an ML model of the study of a defect (r2SCAN+rVV10, against HSE06's band edges, with one trapped carrier's self-interaction removed) gives chlorine-site sulfur in Tl3BeBrCl4 (C2/m) (remark: further charges may be stable) a defect formation enthalpy at mid-gap E_F under the growth conditions most favourable to the defect of 0.28 eV. ML-r2SCAN with HSE06 band edges predicts that interstitial calcium in CaSc2Se4 (Fd-3m) (Δμ at the growth limit of lowest defect ΔH_f) (remark: further charges may be stable) has a formation energy with the Fermi level at midgap of 0.47 eV. an ML model of the study of a defect (r2SCAN+rVV10, against HSE06's band edges) gives silicon-site manganese in SiSeS (P21/c) (remark: further charges may be stable) a defect formation enthalpy at mid-gap E_F under the growth conditions most favourable to the defect of 1.12 eV. ML-r2SCAN with HSE06 band edges predicts that oxygen-site chlorine in Ca5ZnO6 (C2/m) (Δμ at the growth limit of lowest defect ΔH_f) (remark: further charges may be stable) has a formation energy with the Fermi level at midgap of 1.30 eV. ML-r2SCAN with HSE06 band edges predicts that tungsten-site tantalum in Sr3WN4 (Pmn21) (Δμ at the growth limit of lowest defect ΔH_f) (remark: further charges may be stable) has a formation energy with the Fermi level at midgap of 0.76 eV. an ML model of the study of a defect (r2SCAN, against HSE06's band edges) gives a sodium interstitial defect in Zn3W2O9 (P21/m) (remark: further charges may be stable) a defect formation enthalpy at mid-gap E_F under the growth conditions most favourable to the defect of 0.18 eV. an ML model of the study of a defect (r2SCAN+rVV10, against HSE06's band edges) gives an iodine interstitial defect in ordered Sb2Se1.5S1.5 (Pmc21) (remark: further charges may be stable) a defect formation enthalpy at mid-gap E_F under the growth conditions most favourable to the defect of 2.06 eV. ML-r2SCAN with HSE06 band edges predicts that sulfur-site nitrogen in ordered In2CSe0.5S0.5 (I-4) (Δμ at the growth limit of lowest defect ΔH_f) (remark: further charges may be stable) has a formation energy with the Fermi level at midgap of 2.90 eV. ML-r2SCAN with HSE06 band edges gives interstitial zirconium in MnZrSe3 (Fddd) (Δμ at the growth limit of lowest defect ΔH_f) (remark: further charges may be stable) a formation energy with the Fermi level at midgap of -0.32 eV. ML-r2SCAN with HSE06 band edges gives a hydrogen interstitial defect in SrSc2(SeO3)4 (P-1) (Δμ at the growth limit of lowest defect ΔH_f) (remark: further charges may be stable) a formation energy with the Fermi level at midgap of 1.09 eV. ML-r2SCAN with HSE06 band edges predicts that strontium-site sodium in Sr2MgBN3 (P4/mmm) (Δμ at the growth limit of lowest defect ΔH_f) (remark: further charges may be stable) has a formation energy with the Fermi level at midgap of 0.92 eV. ML-r2SCAN+rVV10 with HSE06 band edges predicts that selenium-site nitrogen in ordered CdSe0.25S0.75 (Pmn21) (Δμ at the growth limit of lowest defect ΔH_f) (remark: further charges may be stable) has a formation energy with the Fermi level at midgap of 3.03 eV.